Properties predicted by machine learning for known or invented materials (not simulated directly):

a (211)-oriented cubic ZrPbBa₂O₆ surface (Fm-3m, no. 225) (from the bulk band edges) was studied in ML-r²SCAN, where its valence band maximum below the vacuum level equals 5.91 eV.
Within ML-r²SCAN, cubic Ga₅CuS₈ (F-43m, no. 216) is found to have a static dielectric constant ε0 of 13.5.
Within ML-r2SCAN with HSE06's shift, amorphous Si71Al22Ca7 oxide (remark: a learned potential made the glass; this method failed a lab check) is found to have a predicted Tauc gap energy ET of 6.91 eV.
Within ML-r²SCAN, tetragonal Ba₆NbGe₂Os₂CO₉ (I-4m2, no. 119) is found to have a predicted E_gap of 0.00 eV.
Within ML-DD-RSH-CAM, Se vacancy in MnRh2Se4 (Fd-3m) (remark: further charges may be stable) is found to have a (−/0) CTL above the VBM of 1.04 eV.
Within ML-r²SCAN, a-(Ta₂O₅)₀.₇₇(HfO₂)₀.₂₃ (remark: a learned potential made the glass) is found to have a static dielectric constant of 18.8.
tetragonal Ni₃Ta (I4/mmm, no. 139) was studied in ML-r²SCAN, where its room-temperature resistivity equals 9.4 uOhm cm.
the junction between In₀.₂₅Ga₀.₇₅As₀.₃₁₂₅Sb₀.₆₈₇₅ and GaAsSb (68.75% Sb) (substrate: CdTe(001)) was studied in ML-HSE06 + SOC (remark: this method failed a lab check), where its valence band step from GaAs₀.₃₁₂₅Sb₀.₆₈₇₅ to In₀.₂₅Ga₀.₇₅As₀.₃₁₂₅Sb₀.₆₈₇₅ equals -0.05 eV.
a (011)-oriented orthorhombic Ag₆Mg₆La surface (Immm, no. 71) was studied in ML-RPBE, where its Ead of H using RPBE equals -0.36 eV.
orthorhombic KMgPO₄·H₂O (Pmn2₁, no. 31) was studied in ML-r²SCAN (remark: without LO-TO splitting), where its top zone-centre optical mode equals 3624 1/cm.
Paired Ni-on-V and V-on-Ni antisites in orthorhombic WPdNiV₈ (Imm2, no. 44) (charge: 0) was studied in ML-r²SCAN, where its close anti-site pair energy equals 0.03 eV.
a-Si₁₅Te₆₂Se₂₃ was studied in ML-r2SCAN+rVV10 (remark: a learned potential made the glass), where its mass density (ρ) equals 4.86 g/cm^3.